Values estimated by a neural network (not simulated directly):

| formula | space group | system | functional | remark | formation energy with Fermi level in mid gap [eV] |
|---|---|---|---|---|---|
| C9H10N4O3 | P-1 | Ba on N's site, in the growth that favours it most | ML-r2SCAN with HSE06 band edges | further charges may be stable | 4.54 |
| rhombohedral ScSiSe3 | R-3 | germanium replacing selenium, at the allowed chemical potentials that minimize its formation energy | ML-r2SCAN+rVV10 with HSE06 band edges | further charges may be stable | 2.50 |
| rhombohedral ZnInAsS | R3m | arsenic antisite on the sulfur site, at the allowed chemical potentials that minimize its formation energy | ML-r2SCAN with HSE06 band edges | further charges may be stable | -0.19 |
| orthorhombic Ce2HfSe5 | Pnma | cerium self-interstitial, at the allowed chemical potentials that minimize its formation energy | ML-r2SCAN with HSE06 band edges | further charges may be stable | 2.55 |